These calculated values have been blurred a little, so none is exact

{"compound": "MgO", "system": "pair made of Ti incorporated on the Mg sublattice and a Mg vacancy", "method": "approximate HSE06", "binding energy Eb (Ti_Mg•• + V_Mg× → (Ti_Mg-V_Mg)••, energy cost of separating the pair) [eV]": 0.81}
{"compound": "m-ZrO₂", "system": "pair made of a H interstitial defect and a native O interstitial", "method": "approximate HSE06", "binding energy Eb (Hᵢ• + Oᵢ× → (Hᵢ-Oᵢ)•, energy cost of separating the pair) [eV]": 0.4}
{"compound": "4H-SiC", "space_group": "P6₃mc, no. 186", "system": "pair made of Be incorporated on the Si sublattice and F incorporated on the C sublattice", "method": "approximate HSE06", "binding energy Eb (Be_Si′′ + F_C• → (Be_Si-F_C)′, energy cost of separating the pair) [eV]": 2.65}
{"compound": "HfSiO4", "space_group": "I41/amd", "system": "vacancy of Hf next to a vacancy of O", "method": "approximate HSE06", "remark": "v_Hf–v_O(-4) may not be converged; v_Hf(-4) may not be converged; some electrons of v_O(-3) may be the host's own", "binding energy Eb (Fermi energy at the conduction band edge, energy cost of separating the pair) [eV]": -1.37}